Estimates, from a fitted model

# ML-estimated atomic volume [Å³ per atom]
CsSeSbO6: 16.51
NaY2As6H5S16: 21.3
HfGeSe4: 23.9
KCdRu3O3N3: 13.36
Pr2SbGe2: 25.5
FeC2H8S2ClN4: 11.92
YAgS2: 22.6
PbCu2Si2O8: 12.14